Learned estimates of DFT results for materials that may not exist.

| crystal | symmetry | functional | remark | result |
|---|---|---|---|---|
| amorphous Ga₀.₁₃Ge₀.₀₃Sb₀.₀₅S₀.₇₉ | - | ML-r2SCAN+D3 | a learned potential made the glass | formation energy -0.2 eV/atom |
| Zr₂CAs | P6₃/mmc | ML-r2SCAN | without LO-TO splitting | top optical phonon 534 cm⁻¹ |